Surrogate-model predictions

According to ML-predicted HSE06, interstitial Cl as a nearest neighbour of interstitial Li in zinc-blende BAs has a binding energy of the neutral pair of 1.76 eV.

According to ML-estimated HSE06, substitutional Mn on the Ga sublattice paired with an Y_Ga substitution in wurtzite GaN has a binding energy (positive if they attract) (Mn_Ga(+2) + Y_Ga(0) → Mn_Ga–Y_Ga(+2)) of 0.22 eV.

At the ML-HSE06 level, the first-neighbour pair formed by a single Ga atom replacing Hf and an extra H atom between lattice sites in HfZrO4 (space group Pc) (an ordered alloy) shows a pair binding energy for a Fermi level at mid-gap of 0.61 eV.

According to ML-HSE06, a complex of a S atom occupying an O site and a H atom at an interstitial site in polar orthorhombic HfO2 has an energy lowering upon pairing, S_O(+6) + H_i(+1) → S_O–H_i(+7) of -0.67 eV.